Estimates, from a fitted model

Columns: ML-estimated bulk modulus K [GPa]; ML-estimated volume per atom [Å³]; ML-estimated enthalpy of formation [eV/atom]
Ba2NiI2S2O2 28.4, 26.3, -1.7
Zn₀.₄₃Fe₀.₅₇O 155, 10.70, -1.6
Gd₂MgO₁₀Sn₃ 177, 12.40, -2.7
K₀.₅₇Rb₀.₄₃N₈ 18.1, 15.24, 0.30
As₂FeMnO₈ 83, 12.45, -1.6
CeYb₅ 16.9, 40.5, -0.04
B₈Os₁₁ (Pbam) 370, 10.82, -0.18
ClHoO₇Pb₆ 32.7, 20.2, -1.6
Sm₀.₉₆Tb₀.₀₄F₃ 94, 13.09, -4.4
MnSe₃Zr 44.0, 23.4, -1.2
Sb2Os3S8 61, 19.26, -0.41
H₇Sr₆Tm₂ 30.6, 22.3, -0.43
N₅Ti₄ 255, 9.61, -1.6
Mo₃SbTb₃ 94, 22.5, -0.37
Eu₀.₈Nd₀.₂O₀.₉₆ 105, 16.91, -3.2
Hf₂InO 154, 16.68, -1.5